Q: What does ML-r2SCAN+rVV10 give for amorphous C35Ag31H34 at 2.447 g/cm³ (remark: a learned potential made the glass)?
A: The ΔE_form is 0.2 eV per atom.

Task: estimate the ML-HSE06 + spin-orbit coupling result for AlGaSb (Al content 6.25%)/AlAsSb (Sb content 50%) on a (001) InP substrate (remark: this method failed a lab check).
Answer: band offset CBM(second layer) − CBM(first layer) -0.1 eV

Task: estimate the ML model of a dielectric-dependent hybrid + spin-orbit coupling result for β-Al0.75Ga1.25O3/β-Al0.25In0.5Ga1.25O3 on β-AlIn0.25Ga0.75O3(−201) (remark: this method failed a lab check).
Answer: band offset CBM(second layer) − CBM(first layer) -0.6 eV

Task: estimate the ML-DFT-HSE06 result for MgAgAlF6 (P-31c).
Answer: high-frequency dielectric constant 2.0

Task: estimate the ML-HSE06 + spin-orbit coupling result for In0.25Ga0.75As/Al0.9375Ga0.0625As0.75P0.25 on InP(001) (remark: this method failed a lab check).
Answer: band offset CBM(second layer) − CBM(first layer) 0.4 eV

Task: estimate the ML-r2SCAN+rVV10 result for Li2C2O2N8·4H2O (P-1) (remark: without LO-TO splitting).
Answer: ω_max(Γ) 3648 cm-1

Q: What does ML-r2SCAN with HSE06's shift give for Zr0.45Y0.36Hf0.19O0.728N0.728 glass (remark: a learned potential made the glass; this method failed a lab check)?
A: The predicted Tauc bandgap E_g is 3.1 eV.

Task: estimate the ML-DFT-r2SCAN result for FeSi-type GaPt.
Answer: formation enthalpy -0.7 eV per atom

Q: What does ML-HSE06 + spin-orbit coupling give for In0.3125Al0.6875As0.6875Sb0.3125/In0.5Al0.5As0.3125Sb0.6875 on a (001) InP substrate (remark: this method failed a lab check)?
A: The band offset VBM(first layer) − VBM(second layer) is -0.5 eV.

Task: estimate the ML-DFT-HSE06 result for Hg2Al6BeGe6As12 (P1).
Answer: high-frequency dielectric constant 12

Q: What does ML-DFT-r2SCAN give for Cd4SeS3 (R3m)?
A: The high-frequency dielectric constant ε_∞ (r2SCAN) is 5.7.

Q: What does an ML model of a dielectric-dependent hybrid + spin-orbit coupling give for Sr0.5Pb0.5HfO3/Ba0.5Ca0.5HfO3 on PbTiO3(001) (remark: this method failed a lab check)?
A: The band offset VBM(first layer) − VBM(second layer) is 1.3 eV.

Q: What does ML-DFT-r2SCAN give for Zr2In2Al (C2/m)?
A: The predicted band gap is 0.0 eV.

Task: estimate the ML-r2SCAN+rVV10 with HSE06 band edges result for a GeF2 (101)/PbTe (100) heterostructure.
Answer: band offset VBM(film) − VBM(substrate) -2.5 eV

Task: estimate the ML-r2SCAN+rVV10 result for amorphous Ge11Ta79Se10 (remark: a learned potential made the glass).
Answer: ΔE_form -0.1 eV per atom

Q: What does ML-DFT-r2SCAN give for amorphous Si47Ni38B15 oxide (remark: a learned potential made the glass)?
A: The zero-frequency dielectric constant is 5.7.

Task: estimate the ML-r2SCAN+rVV10 result for the (0001) surface of Rb2ThSe2 (P-3m1).
Answer: E_surf 0.2 J/m²

Q: What does ML-r2SCAN+rVV10 give for P6222 NbGe2(10-10) on I4/mmm TiAl3(112) (remark: this method failed a lab check)?
A: The ideal work of separation is 2.9 J/m².

Task: estimate the ML-DFT-r2SCAN result for Al2Pd5La5 (C2/m).
Answer: predicted band gap 0.0 eV

Task: estimate the ML-DFT-HSE06 result for Si0.72Ta0.15Ti0.13O1.059N0.677 glass (remark: a learned potential made the glass).
Answer: predicted band gap (tail states included) 3.1 eV

Q: What does ML-r2SCAN+rVV10 with HSE06 band edges give for the Au (111)/ML PbI2 contact (remark: this method failed a lab check)?
A: The Schottky barrier Φ_n is 0.3 eV.

Q: What does ML-r2SCAN+rVV10 give for Hg2Cd2ZnS5 (I-4m2)?
A: The compression modulus is 66 GPa.

Q: What does ML-r2SCAN+rVV10 give for K33Si26Te41 glass (at.%) (remark: a learned potential made the glass)?
A: The ΔE_form is -0.5 eV per atom.

Task: estimate the ML-DFT-r2SCAN result for SnMgTeO6 (P312) (T = 300 K).
Answer: phonon thermal conductivity of the isotopically pure crystal 10 W/m-K